- AlAs₃CdSi (Cc, no. 9): ML-r2SCAN heat of formation -0.31 eV per atom
- As₉Na₂Nb₂Si₂₀ (P4̄2m, no. 111): ML-r2SCAN heat of formation -0.12 eV per atom